Surrogate-model predictions

β-Si3N4, Br_N-H_i complex / ML-HSE06 / binding energy associated with Br_N(-2) + H_i(-1) → Br_N–H_i(-3): -0.5 eV
HfZrO4 (Pc), Cu on Zr's site next to interstitial K, an ordered alloy / ML-estimated HSE06 / binding energy (positive if they attract) (Cu_Zr(-2) + K_i(+1) → Cu_Zr–K_i(-1)): 1.15 eV